Neural-network predictions (not calculations):

Calculations on the (001) face of LiBi3Se5 in C2/m, #12 with ML-r2SCAN+rVV10 yield an ionisation energy of 5.4 eV.

Calculations on a silver (001)/scandium nitride (001) (rock salt type) stack with ML-r2SCAN+rVV10 with HSE06 band edges yield a Schottky barrier to the conduction band of -0.1 eV.

Calculations on monolayer MoSSe (S side down) on Pb(100) with ML-r2SCAN+rVV10 with HSE06 band edges (remark: this method failed a lab check) yield a Schottky barrier to the conduction band of 0.3 eV.

Calculations on an amorphous SiO2/HfO2 gate stack with 50% B–50% Ta oxide dipole layer with ML-DFT (r2SCAN) (remark: a learned potential made the glass; this method failed a lab check; the HfO2 is largely crystalline) yield a threshold-voltage change (ΔV_TH) of -0.22 V.

With ML-r2SCAN+rVV10, we obtain for scandium dissolved at low concentration in bismuth-II a heat of solution with respect to the pure elemental solute of -0.6 eV.

Calculations on amorphous Si61Ti27Ta8Ba4 oxide with ML-r2SCAN+rVV10 (remark: a learned potential made the glass) yield a density ρ of 3.1 g/cm^3.

With ML-r2SCAN+rVV10 with HSE06 band edges, we obtain for Sr2In2O5 (100) (Ima2) with a zirconium molybdate (20-1) (C2/c) overlayer a VBO (ZrMo2O8 relative to Sr2In2O5) of -2.5 eV.

Calculations on the (010) face of AgAlGe2O6 in C2/c, #15 with ML-r2SCAN+rVV10 yield a surface energy per unit area of 1.0 J/m2.

Calculations on BaTiO3/LaAl0.25Lu0.75O3 on Sr0.5Pb0.5HfO3(001) with an ML model of a dielectric-dependent hybrid + spin-orbit coupling (remark: this method failed a lab check) yield a CBO (LaAl0.25Lu0.75O3 relative to BaTiO3) of 3.4 eV.

Calculations on amorphous Hf84Si11Mg5 oxide with ML-r2SCAN+rVV10 (remark: a learned potential made the glass) yield a density ρ of 8.5 g/cm^3.

Calculations on Sr2Ga2Te5 in Pbca, #61 with ML-DFT (r2SCAN) yield a mean linear CTE at 300 K of 16 ×10⁻⁶ K⁻¹.

Calculations on the (10-14) face of In3SbTe6 in R-3, #148 with ML-DFT (r2SCAN) yield an ionisation energy of 5.2 eV.

Calculations on BaNi2Pd10 in Fmmm, #69 with ML-DFT (r2SCAN) yield a predicted energy band gap of 0.0 eV.

Calculations on Hf3TaSe2 in P2_1/m, #11 with ML-DFT (r2SCAN) yield a bulk elastic modulus of 106 GPa.

Calculations on Ta3NbGa2B2 in P3m1, #156 with ML-DFT (r2SCAN) yield a predicted energy band gap of 0.0 eV.

With ML-DFT (r2SCAN), we obtain for the (0001) face of Tl3BSe3 in P6_3/m, #176 an ionisation energy of 4.6 eV.

Calculations on Pnma ThS2(100) on Fd-3m Ge(111) with ML-r2SCAN+rVV10 (remark: this method failed a lab check) yield an ideal work of separation of 1.1 J/m2.

With ML-DFT (r2SCAN), we obtain for the (100) face of germanium telluride in Pnma, #62 a surface energy per unit area of 0.1 J/m2.

With ML-DFT (r2SCAN), we obtain for Sc2SbPb in Cc, #9 a predicted energy band gap of 0.0 eV.

Calculations on P-31m SrSb2O6(11-20) on R-3c Al2O3(0001) with ML-r2SCAN+rVV10 with HSE06 band edges yield a VBO (SrSb2O6 relative to Al2O3) of -0.7 eV.

With ML-DFT (r2SCAN), we obtain for TaMoAs4 in Cm, #8 a plasma energy ħω_p of 2.6 eV.

With ML-r2SCAN+rVV10, we obtain for Ni2SnPb in Fm-3m, #225 a bulk elastic modulus of 122 GPa.

With ML-r2SCAN+rVV10 with HSE06 band edges, we obtain for the niobium nitride (10-10) (P-6m2)/silver aluminum selenide (101) (I-42d) contact (remark: this method failed a lab check) a Schottky barrier to the conduction band of 1.6 eV.

Calculations on ScCu2Ga on AlN(10-10) with ML-r2SCAN with HSE06 band edges (remark: this method failed a lab check) yield a Schottky barrier to the conduction band of 2.4 eV.

Calculations on WO3-In2O3-SiO2 glass (22.5 mol% SiO2 and 12.4 mol% In2O3, balance WO3) with ML-r2SCAN+rVV10 (remark: a learned potential made the glass) yield a density ρ of 5.2 g/cm^3.

With ML-DFT (r2SCAN), we obtain for the (001) surface of Zr5Al2Sn in I4/mmm an electron work function of 4.0 eV.

With ML-r2SCAN+U, we obtain for a neutral W vacancy in Ra2MnWO6 in Fm-3m (W-rich) a formation energy E_f of 8.8 eV.

With ML-DFT (r2SCAN), we obtain for ScSmO4 in P2_1/c, #14 (at 300 K) an isotopically pure κ_ph of 6 W/(m K).

With ML-r2SCAN+rVV10, we obtain for C5H5Br2O3 in Iba2, #45 a hole mass of 5 mₑ.

With ML-DFT (r2SCAN), we obtain for Zr0.5Y0.42La0.08OxNy glass (N/(N+O) = 0.24) (remark: a learned potential made the glass) a static relative permittivity of 24.

Calculations on KNaZn2SbP in P-1 with ML-DFT (r2SCAN) yield a high-frequency dielectric constant of 9.

Calculations on NaAlSiS4 in P3m1 with ML-hybrid DFT (HSE06) yield an E_form of -1.0 eV atom⁻¹.